ML estimates for real and hypothetical materials (not simulated directly):

glassy Si₂₃.₂K₈.₁B₇.₃O₆₁.₄ / ML-r²SCAN with HSE06's shift (remark: a learned potential made the glass; this method failed a lab check) / estimated E_Tauc: 6.78 eV
tetragonal Co2 In1 Y3 (P4/mmm, no. 123) / ML-DFT (PBEsol) / electron-phonon resistivity at 300 K: 24.1 μΩ-cm
tetragonal Er4 O7 S3 Si2 (I4₁/amd, no. 141) / ML-GW (G0W0@r²SCAN) (remark: 4f levels left out) / estimated bandgap: 4.45 eV
crystalline Ga gate electrode on amorphous HfO₂ / ML-r2SCAN meta-GGA (remark: a learned potential made the glass) / W_sep (unrelaxed): 0.70 J/m2